ML estimates for real and hypothetical materials.

* monoclinic ScNbO4(010) on a hexagonal MoTe2(0001) substrate, coincidence cell 2: ML-r2SCAN+rVV10 with HSE06 band edges valence offset (film less substrate) -2.79 eV